- Ca2HgSe3 in C2/c: ML-r²SCAN+rVV10 effective mass of a hole (m*h) 0.82 m0
- Ba₄ZnO₅ in Imm2: ML-r²SCAN effective mass of a hole (m*h) 1.70 m0
- Rb₂KSbF₆ in Fm-3m: ML-r²SCAN effective mass of a hole (m*h) 4.1 m0
- AgSnPSe₃ in P2₁: ML-r²SCAN+rVV10 effective mass of a hole (m*h) 0.78 m0
- Ca₄Pa₃PtBr₂₄ in P1: ML-r²SCAN+rVV10 effective mass of a hole (m*h) 26.9 m0
- TlGa₃(BO₃)₄ in R-3c: ML-r²SCAN+rVV10 effective mass of a hole (m*h) 3.3 m0
- Ag3P4S3I3 in Pnma: ML-r²SCAN+rVV10 effective mass of a hole (m*h) 1.91 m0
- Cs₃K₆Ca₃Cl₂F₂₁ in Immm: ML-r²SCAN effective mass of a hole (m*h) 21.5 m0